ML estimates for real and hypothetical materials (not calculations).

We ran ML-DFT-r2SCAN on TaWAl2 [Pm] and found that its states at the Fermi level is 0.38 per eV per atom. When CaCrCoP2 [I-4m2] is calculated with ML-DFT-r2SCAN, the states at the Fermi level is 0.40 per eV per atom.